Rough figures, taken from calculations and perturbed at random

{"compound": "alpha-Al2O3", "system": "C_Al-Zn_Al", "method": "approximate HSE06 hybrid DFT", "remark": "C_Al–Zn_Al(-3) has rearranged away from the named sites; the host may rearrange around C_Al–Zn_Al(-3)", "transition level above valence band (-2/-3) [eV]": 6.54}
{"compound": "monoclinic HfO2", "system": "Ca_Hf-Ca_Hf", "method": "approximate HSE06 hybrid DFT", "remark": "the host may rearrange around Ca_Hf–Ca_Hf(-1); the host may rearrange around Ca_Hf–Ca_Hf(-2)", "transition level above valence band (-1/-2) [eV]": 1.1}
{"compound": "beta-Ga2O3", "space_group": "C2/m", "system": "Mg on Ga's site", "method": "approximate HSE06 hybrid DFT", "transition level above valence band (0/-1) [eV]": 0.76}
{"compound": "hafnium zirconium oxide HfZrO4", "space_group": "Pc", "system": "N_O-Sr_Hf, an ordered alloy", "method": "approximate HSE06 hybrid DFT", "transition level above valence band (-1/-3) [eV]": 2.71}